# Surrogate-model predictions for real and hypothetical materials (not calculations)

When rhombohedral Mo₃IrRhB₃ (space group R3m) is calculated with ML-r²SCAN, the energy of formation is -0.35 eV/atom.